Compound & Method & Remark & Formation energy [eV/atom] \\
\hline
amorphous P43Y35O17H5 at 2.458 g/cm³ & ML-r²SCAN+rVV10 & a learned potential made the glass & -1.72 \\